NaBa3US6 (R-3c) was studied in ML-HSE06, where its estimated band gap Eg equals 2.70 eV.
Rb2KVF6 (C2/m) was studied in ML-GW (G0W0@r²SCAN), where its estimated band gap Eg equals 4.48 eV.
CeSc4SiWS22 (P3) was studied in ML-HSE06, where its estimated band gap Eg equals 1.31 eV.
Within ML-HSE06, Mo2NbO5 (Pnma) is found to have an estimated band gap Eg of 1.01 eV.
Within ML-HSE06, CaScGe4N7 (P6_3mc) is found to have an estimated band gap Eg of 3.28 eV.
Na2Ni2USe4 (P-1) was studied in ML-HSE06, where its estimated band gap Eg equals 1.32 eV.
pentamagnesium digallide (C2/c) was studied in ML-HSE06, where its estimated band gap Eg equals 0.00 eV.
Within ML-HSE06, C7H7NS4W (F-43m) is found to have an estimated band gap Eg of 2.63 eV.
Li4Co3AcF12 (Im-3) was studied in ML-HSE06, where its estimated band gap Eg equals 4.95 eV.
GaIBr2 (R-3m) was studied in ML-HSE06, where its estimated band gap Eg equals 2.40 eV.
Within ML-GW (G0W0@r²SCAN), ZrTeF6 (Fm-3m) is found to have an estimated band gap Eg of 5.54 eV.
Ag4Zn7NiSc4Te16 (I-4) was studied in ML-HSEsol, where its estimated band gap Eg equals 1.31 eV.
Within ML-DD-r²SCANH with spin-orbit coupling, calcium pyrophosphate (C2/c) is found to have an estimated band gap Eg of 9.67 eV.
HgGa4As4Se (Imm2) was studied in ML-HSE06, where its estimated band gap Eg equals 0.98 eV.
CsAlSi3As4 (P2) was studied in ML-G0W0 with spin-orbit coupling, where its estimated band gap Eg equals 2.17 eV.
Within ML-DD-RSH-CAM with spin-orbit coupling, Be2Si2As3P (C2) is found to have an estimated band gap Eg of 1.59 eV.
Within ML-HSE06, In24Al7VO48 (Cm) is found to have an estimated band gap Eg of 1.72 eV.
Within ML-HSE06, Mg10Hg4SnTe16 (Pma2) is found to have an estimated band gap Eg of 1.43 eV.
Zn2SiAs2Se (I-4m2) was studied in ML-HSE06, where its estimated band gap Eg equals 1.30 eV.
La2CdO4 (Cmce) was studied in ML-GW (G0W0@HSE06), where its estimated band gap Eg equals 4.04 eV.
Within ML-HSE06, Rb5CuI4 (P4/m) is found to have an estimated band gap Eg of 2.51 eV.
Within ML-HSE06, La2(SiN2)S2 (P-1) is found to have an estimated band gap Eg of 3.27 eV.
Rb2TiTeO6 (R3) was studied in ML-HSE06, where its estimated band gap Eg equals 4.07 eV.
Within ML-HSE06, Sn2(PO4)2(WO4) (Cc) is found to have an estimated band gap Eg of 4.81 eV.